Estimates for ideal, clean interfaces

## Y(0001)/PdSi(111)
ML-estimated r2SCAN+rVV10 results
remark: this method has passed no lab check, and failed one on pairs that react
W_sep: 3.34 J m-2

## ScSe(100) on top of TiTc(110)
ML-estimated r2SCAN+rVV10 results
W_sep: 2.21 J m-2

## Pt3Si(110) on top of Si2N2O(100)
ML-estimated r2SCAN+rVV10 results
remark: this method failed a lab check: work of separation
W_sep: 2.58 J m-2

## monoclinic MoTe2(001) on top of YbSi2(11-20)
ML-estimated r2SCAN+rVV10 results
W_sep: 0.67 J m-2

## YB2(10-11) on top of MgAl2C2(0001)
ML-estimated r2SCAN+rVV10 results
remark: this method failed a lab check: work of separation
W_sep: 1.85 J m-2

## TaSi2(10-10) on top of ScAl3(110)
ML-estimated r2SCAN+rVV10 results
W_sep: 2.68 J m-2

## P63/mmc Ti2InN(0001) on P63/mmc Hf2S(0001)
ML-estimated r2SCAN+rVV10 results
W_sep: 4.09 J m-2

## TiRu(110) on top of RuAl2(111)
ML-estimated r2SCAN+rVV10 results
remark: this method failed a lab check: work of separation
W_sep: 3.5 J m-2

## I4/m Zr5Te4(100) on R-3m RbErO2(10-14)
ML-estimated r2SCAN+rVV10 results
remark: this method failed a lab check: work of separation
W_sep: 0.52 J m-2

## NiSb(10-10) on top of MgPd(111)
ML-estimated r2SCAN+rVV10 results
W_sep: 2.14 J m-2

## SrMg2Sb2(0001) on top of Ge(110)
ML-estimated r2SCAN+rVV10 results
W_sep: 0.92 J m-2

## PdCu3(111) on top of ZnSiO3(100)
ML-estimated r2SCAN+rVV10 results
remark: this method failed a lab check: work of separation
W_sep: 1.28 J m-2

## PtSi(100) on top of hexagonal Co(10-10)
ML-estimated r2SCAN+rVV10 results
W_sep: 3.46 J m-2

## P63/mmc Ru(10-11) on R-3m Sb(0001)
ML-estimated r2SCAN+rVV10 results
W_sep: 2.62 J m-2

## monoclinic Al2O3(100) on top of AgLaOS(001)
ML-estimated r2SCAN+rVV10 results
W_sep: 0.67 J m-2

## Zr3Te(101) on top of Mg2NF(101)
ML-estimated r2SCAN+rVV10 results
remark: this method failed a lab check: work of separation
W_sep: 1.39 J m-2

## HoMg(110) on top of ScRh3(111)
ML-estimated r2SCAN+rVV10 results
W_sep: 3.38 J m-2

## ScNiBi(100) on top of SnF3(100)
ML-estimated r2SCAN+rVV10 results
W_sep: 1 J m-2

## Ru7B3(10-10) on top of Ga4GeO8(001)
ML-estimated r2SCAN+rVV10 results
remark: this method failed a lab check: work of separation
W_sep: 1.97 J m-2

## LaMg(100) on top of CaGeN2(001)
ML-estimated r2SCAN+rVV10 results
remark: this method failed a lab check: work of separation
W_sep: 2.99 J m-2

## BaH2(100) on top of AlAs(100)
ML-estimated r2SCAN+rVV10 results
W_sep: 1.52 J m-2

## TiSi2(021) (Cmcm) on top of SrHg(110)
ML-estimated r2SCAN+rVV10 results
W_sep: 1.78 J m-2

## Pm-3m NbIr3(110) on Amm2 BaTiO3(010)
ML-estimated r2SCAN+rVV10 results
remark: this method failed a lab check: work of separation
W_sep: 2.42 J m-2

## CuGaS2(110) on top of HfPdSn(110)
ML-estimated r2SCAN+rVV10 results
W_sep: 1.66 J m-2